The numbers that follow are not calculations or measurements: all are machine-learned estimates of what the specified method would give. Some random noise has been added.

This section concerns interstitial Cu next to interstitial Fe in α-Al2O3 (R-3c), whose pairing energy for neutral defects (energy released on pairing) in ML-predicted HSE06 is -0.2 eV.
For a pair made of a Sn vacancy and a Ba substitutional on Sn (V_Sn–Ba_Sn) in α-tin(II) oxide (P4/nmm), the ML-predicted HSE06 complex binding energy (positive = bound) for neutral pair from neutral constituents is about -0.02 eV.
For Br on O's site next to interstitial Ni in tetragonal SrTiO3 (I4/mcm), the ML-predicted HSE06 binding energy (positive if they attract) (between neutral defects) is -0.4 eV.
The ML-predicted HSE06 data give the binding energy of the complex (neutral pair from neutral constituents, isolated defects minus complex) for the complex formed by an As-for-S substitution and a Se-for-S substitution in 2H-MoS2 (P63/mmc, #194) as about 0.16 eV.
The ML-predicted HSE06 data give the binding energy (energy released on pairing) for neutral defects for a complex of a Br substitutional on As and a Bi substitutional on As in AlAs as about 0.42 eV.
The ML-predicted HSE06 data give the binding energy (positive means attraction) for neutral defects for a tungsten–boron defect pair (W_Hf–B_i) in zircon-type hafnium silicate as about 5.1 eV.
Our ML-predicted HSE06 estimate of the association energy (neutral defects, isolated defects minus complex) for a vacancy of O next to Li on Ti's site in anatase TiO2 (I41/amd) is 5.0 eV.
[ML-predicted HSE06] The binding energy (positive if they attract) (between neutral defects) for the Br-F pair (Br_O–F_i) in tetragonal HfSiO4 (#141) is 4.3 eV.
The pair binding energy (> 0 is attractive) for neutral pair from neutral constituents that ML-predicted HSE06 assigns to Bi on Cu's site next to Li on Cu's site in Cu2O (Pn-3m) is 1.03 eV.
